Estimates, from a fitted model

ML-estimated bandgap [eV]
Ca3Cd2Cl2O4: 3.81
PbSb0.15Bi0.85O2F: 2.84
CuInSe1.93Te0.07: 0.99
MgSbI5: 2.13
Sr2MgAl2O6: 6.69
NaInS0.56Se1.44: 2.61
Cs4RbSbSeCl12: 2.48
Pr0.08Nd1.92O3: 4.79
Cs1.96Rb0.04P2PdSe6: 1.64
As2PdS6: 1.33
Al0.9Ga0.1P: 2.48
TaLaCa2O6: 4.66
Al4GeSe7: 2.90
SrHg0.5Cd0.5Se2O6: 3.97
InLa4SbTe9: 0.62
Cu0.12Hg2.88PS4I: 2.29
F2: 6.13
SnS0.88Se0.12 (Pnma): 1.07
TiIP: 0.46
PrTe0.96Ge0.04Cl: 1.61
Ag2CdSe4Sn: 1.05
Ga2Zn3Al4Te12: 1.90
TbTe3MgCu: 1.17
Cu1.92Ni0.08O (Pn-3m): 2.33